Approximate values: calculated results with some random noise added.

With the approximate r²SCAN functional, the diffusion activation energy for Pt migration by the vacancy mechanism in Ru (P63/mmc, hcp, on Ru's site, paired with a vacancy of Ru) works out to about 5.34 eV.
Approximate HSE puts the pairing energy (positive if bound) for neutral defects for the carbon–silicon complex (C_O–Si_Hf) in ferroelectric orthorhombic hafnium(IV) oxide at 2.4 eV.
The value we adopt for the approximate r²SCAN pairing energy (positive if bound) for Ca_Al^- + Zr_Al^- ⇌ (Ca_Al–Zr_Al)^2- of the calcium–zirconium complex (Ca_Al–Zr_Al) in alpha-aluminum(III) oxide (R-3c, no. 167) is 0.08 eV.
Our approximate r²SCAN estimate of the formation energy of a vacancy for the silicon–vacancy pair moving on the copper sublattice in fcc copper (Fm-3m, no. 225) is about 1.49 eV.
Here the upper limit of the migration energy for three-dimensional diffusion for the yttrium–vacancy pair moving on the hafnium sublattice in monoclinic hafnium(IV) oxide (P21/c, no. 14, 5- charge state) (remark: The guest and the vacancy have formal charges of one sign, so they may repel, and be kept together only by the definition) is given by approximate r²SCAN as 4.11 eV.
Here the barrier height ΦBn for a cubic HoHg (100)/tetragonal BaHfN2 (001) stack (remark: this method failed a lab check: a barrier's change between two metals on one substrate; 4f levels left out) is given by approximate r²SCAN+rVV10 with HSE06 band edges as -0.09 eV.
For Fe on Ga's site next to Hf on Ga's site in β-Ga2O3 (C2/m), approximate r²SCAN gives the (+/0) level relative to the valence band maximum as about 2.77 eV.
We report the approximate r²SCAN (Ansatz, relaxing) segregation energy per defect for the Σ3(111) grain boundary of iridium with solute H in interstice 1 as about -0.56 eV.
The short answer is that the approximate r²SCAN segregation energy from bulk Ge for B incorporated on Ge or Si sites at the boundary between the Ge layer and the underlying Si(110) (1.59 × 10¹⁴ atoms per square centimeter) is about 0.14 eV.
